Estimated by a model fitted to DFT

crystal & space group & system & theory & result \\
\hline
zinc-blende GaAs & F-43m & As on Ga's site next to In on Ga's site & ML-predicted HSE06 hybrid DFT & pairing energy for As$_{Ga}^{1+}$ + In$_{Ga}^{0}$ → (As$_{Ga}$-In$_{Ga}$)$^{1+}$ (isolated defects minus complex) 0.03 eV \\
wurtzite GaN & P63mc & As on Ga's site next to Ca on Ga's site & ML-predicted HSE06 hybrid DFT & pairing energy for As$_{Ga}^{2+}$ + Ca$_{Ga}^{1-}$ → (As$_{Ga}$-Ca$_{Ga}$)$^{1+}$ (isolated defects minus complex) 1.21 eV \\
hexagonal boron nitride & - & Ga on the B site next to O on the N site (Ga$_{B}$–O$_{N}$) & surrogate HSE06 hybrid DFT & pairing energy for Fermi level in the middle of the gap (isolated defects minus complex) 1 eV \\
4H-silicon carbide & - & P on the C site next to the Cu interstitial (P$_{C}$–Cu$_{i}$) & ML-HSE06 hybrid DFT & pairing energy for Fermi level in the middle of the gap (isolated defects minus complex) -0.32 eV \\
monoclinic zirconia & P2$_{1}$/c & K on the Zr site next to Ta on the Zr site (K$_{Zr}$–Ta$_{Zr}$) & ML-predicted HSE06 hybrid DFT & pairing energy for K$_{Zr}^{1-}$ + Ta$_{Zr}^{1+}$ → (K$_{Zr}$-Ta$_{Zr}$)$^{0}$ (isolated defects minus complex) 0.43 eV \\
diamond-cubic germanium & Fd-3m & substitutional Zn dopant next to the O interstitial (Zn$_{Ge}$–O$_{i}$) & surrogate HSE06 hybrid DFT & pairing energy for Fermi level at the conduction band minimum (isolated defects minus complex) 0.03 eV \\
zinc-blende InP & F-43m & Se on P's site next to interstitial Na & estimated HSE06 hybrid DFT & pairing energy for Se$_{P}^{1+}$ + Na$_{i}^{1+}$ → (Se$_{P}$-Na$_{i}$)$^{2+}$ (isolated defects minus complex) -0.39 eV \\
α-quartz silica & - & N on the O site next to the Cu interstitial (N$_{O}$–Cu$_{i}$) & ML-predicted HSE06 hybrid DFT & pairing energy for Fermi level at the conduction band minimum (isolated defects minus complex) -0.25 eV \\
CuAu-I ordered In$_{0.5}$Ga$_{0.5}$As & P-4m2 & As on the Ga site next to F on the As site (As$_{Ga}$–F$_{As}$), ordered alloy structure & ML-estimated HSE06 hybrid DFT & pairing energy for Fermi level at the conduction band minimum (isolated defects minus complex) 1.7 eV \\
beta-silicon nitride & P6$_{3}$/m & C on the N site next to the C interstitial (C$_{N}$–C$_{i}$) & ML-predicted HSE06 hybrid DFT & pairing energy for Fermi level at the conduction band minimum (isolated defects minus complex) -0.62 eV \\
alpha-alumina & R-3c & F on the O site next to Sb on the Al site (F$_{O}$–Sb$_{Al}$) & estimated HSE06 hybrid DFT & pairing energy for F$_{O}^{1+}$ + Sb$_{Al}^{0}$ → (F$_{O}$-Sb$_{Al}$)$^{1+}$ (isolated defects minus complex) 0.73 eV \\
diamond (carbon) & - & substitutional Al dopant next to a substitutional In dopant (Al$_{C}$–In$_{C}$) & ML-estimated HSE06 hybrid DFT & pairing energy for Fermi level in the middle of the gap (isolated defects minus complex) 0.87 eV \\
rutile TiO2 & P42/mnm & Sr on Ti's site next to interstitial H & estimated HSE06 hybrid DFT & pairing energy for Fermi level in the middle of the gap (isolated defects minus complex) 0.16 eV \\
alpha-quartz GeO2 & P3121 & Mg on Ge's site next to interstitial Cr & ML-estimated HSE06 hybrid DFT & pairing energy for Fermi level at the host's own trapped hole's level (isolated defects minus complex) 0.43 eV \\
sinoite (disilicon dinitride oxide) & - & Mg on the Si site next to N on the O site (Mg$_{Si}$–N$_{O}$) & ML-HSE06 hybrid DFT & pairing energy for Mg$_{Si}^{1+}$ + N$_{O}^{1+}$ → (Mg$_{Si}$-N$_{O}$)$^{2+}$ (isolated defects minus complex) 3.01 eV \\
hafnium silicate & I4$_{1}$/amd & Al on the Si site next to P on the Hf site (Al$_{Si}$–P$_{Hf}$) & ML-estimated HSE06 hybrid DFT & pairing energy for Al$_{Si}^{1-}$ + P$_{Hf}^{1+}$ → (Al$_{Si}$-P$_{Hf}$)$^{0}$ (isolated defects minus complex) 0.87 eV \\
zinc(II) oxide (ZnO) & - & copper substituting for zinc adjacent to boron substituting for zinc & estimated HSE06 hybrid DFT & pairing energy for B$_{Zn}^{1+}$ + Cu$_{Zn}^{0}$ → (B$_{Zn}$-Cu$_{Zn}$)$^{1+}$ (isolated defects minus complex) 0.23 eV \\
2H-molybdenum disulfide & - & Nb on the Mo site next to W on the Mo site (Nb$_{Mo}$–W$_{Mo}$) & estimated HSE06 hybrid DFT & pairing energy for Nb$_{Mo}^{1-}$ + W$_{Mo}^{0}$ → (Nb$_{Mo}$-W$_{Mo}$)$^{1-}$ (isolated defects minus complex) -0.13 eV \\
IGZO & P2/m & Ge on the In site next to Ti on the In site (Ge$_{In}$–Ti$_{In}$), ordered alloy structure & surrogate HSE06 hybrid DFT & pairing energy for Ge$_{In}^{1+}$ + Ti$_{In}^{1+}$ → (Ge$_{In}$-Ti$_{In}$)$^{2+}$ (isolated defects minus complex) -0.28 eV \\
diamond cubic silicon & - & substitutional Te dopant next to a substitutional Y dopant (Te$_{Si}$–Y$_{Si}$) & estimated HSE06 hybrid DFT & pairing energy for Fermi level in the middle of the gap (isolated defects minus complex) 1.52 eV \\
sphalerite zinc selenide & - & Sr on the Zn site next to W on the Zn site (Sr$_{Zn}$–W$_{Zn}$) & ML-HSE06 hybrid DFT & pairing energy for neutral defects (isolated defects minus complex) 0.13 eV \\
m-hafnium oxide & - & As on the O site next to Nb on the Hf site (As$_{O}$–Nb$_{Hf}$) & ML-HSE06 hybrid DFT & pairing energy for Fermi level at the conduction band minimum (isolated defects minus complex) 0.32 eV \\
α-calcium fluoride & - & Cu on the Ca site next to Te on the F site (Cu$_{Ca}$–Te$_{F}$) & estimated HSE06 hybrid DFT & pairing energy for Cu$_{Ca}^{1+}$ + Te$_{F}^{5+}$ → (Cu$_{Ca}$-Te$_{F}$)$^{6+}$ (isolated defects minus complex) 1.08 eV \\
zinc-blende cadmium telluride & - & Li on the Cd site next to Se on the Te site (Li$_{Cd}$–Se$_{Te}$) & ML-estimated HSE06 hybrid DFT & pairing energy for Fermi level in the middle of the gap (isolated defects minus complex) 0.16 eV \\
tetragonal tin monoxide & - & O vacancy next to the Li interstitial (V$_{O}$–Li$_{i}$) & estimated HSE06 hybrid DFT & pairing energy for Fermi level in the middle of the gap (isolated defects minus complex) 0.54 eV \\
cubic Y2O3 & Ia-3 & F on O's site next to I on O's site & ML-estimated HSE06 hybrid DFT & pairing energy for F$_{O}^{1+}$ + I$_{O}^{1+}$ → (F$_{O}$-I$_{O}$)$^{2+}$ (isolated defects minus complex) 0.06 eV \\
tetragonal SrTiO3 & I4/mcm & As on O's site next to Y on Ti's site & ML-predicted HSE06 hybrid DFT & pairing energy for As$_{O}^{1+}$ + Y$_{Ti}^{1-}$ → (As$_{O}$-Y$_{Ti}$)$^{0}$ (isolated defects minus complex) 0.02 eV \\
fluorite ceria & - & Be on the Ce site next to a Ce vacancy (Be$_{Ce}$–V$_{Ce}$) & estimated HSE06 hybrid DFT & pairing energy for Be$_{Ce}^{2-}$ + V$_{Ce}^{2-}$ → (Be$_{Ce}$-V$_{Ce}$)$^{4-}$ (isolated defects minus complex) 0.71 eV \\
zinc-blende gallium phosphide & F-43m & Sc on the Ga site next to the Mn interstitial (Sc$_{Ga}$–Mn$_{i}$) & estimated HSE06 hybrid DFT & pairing energy for Sc$_{Ga}^{0}$ + Mn$_{i}^{1-}$ → (Sc$_{Ga}$-Mn$_{i}$)$^{1-}$ (isolated defects minus complex) 0.29 eV \\
2H-tungsten diselenide & P6$_{3}$/mmc & Zn on the W site next to the Be interstitial (Zn$_{W}$–Be$_{i}$) & estimated HSE06 hybrid DFT & pairing energy for Zn$_{W}^{2-}$ + Be$_{i}^{2+}$ → (Zn$_{W}$-Be$_{i}$)$^{0}$ (isolated defects minus complex) 2.2 eV \\
wurtzite AlN & P63mc & Fe on Al's site next to interstitial N & ML-estimated HSE06 hybrid DFT & pairing energy for Fe$_{Al}^{0}$ + N$_{i}^{2+}$ → (Fe$_{Al}$-N$_{i}$)$^{2+}$ (isolated defects minus complex) 0.62 eV \\
cubic scandium oxide & - & F interstitial next to the Ni interstitial (F$_{i}$–Ni$_{i}$) & estimated HSE06 hybrid DFT & pairing energy for F$_{i}^{1-}$ + Ni$_{i}^{0}$ → (F$_{i}$-Ni$_{i}$)$^{1-}$ (isolated defects minus complex) 0.35 eV \\